# Estimates from a network trained on simulations for known or invented materials

## (0 1 0)-oriented YAlTe₃ surface (No. 36)
ML-r2SCAN results
E_ads(H) from r2SCAN: 1.53 eV

## BiCuS₂(001) with a trigonal La₂O₃(0001) overlayer
ML-r2SCAN+rVV10 results
remark: this method failed a lab check
W_sep: 0.65 J/m2

## CuMg₂₃Mo₇ReN₃₂ (No. 8)
ML-r2SCAN results
bulk modulus K: 132 GPa

## strontium hypophosphite (No. 15)
ML-r2SCAN results
remark: without LO-TO splitting
highest optical phonon frequency at Γ: 2425 cm⁻¹

## (101̄1)-oriented Y₂N surface (No. 164)
ML-r2SCAN results
surface energy σ: 1.13 J/m2

## monolayer MoS2 on TiN(100)
ML-r2SCAN+rVV10 with HSE06 band edges results
remark: this method failed a lab check
Schottky barrier Φ_n: 0.13 eV

## BaMnIrO6 (P312)
ML-r2SCAN+U+rVV10 results
predicted band gap: 0.63 eV

## (112̄2)-oriented neptunium monoselenide surface (No. 187)
ML-r2SCAN results
WF: 2.85 eV